Properties predicted by machine learning for materials that may not exist

When Bi2Se3 monolayer in contact with IrO2 (110) is calculated with ML-r2SCAN+rVV10, the work per unit area to rigidly separate the interface is 1.09 J/m^2.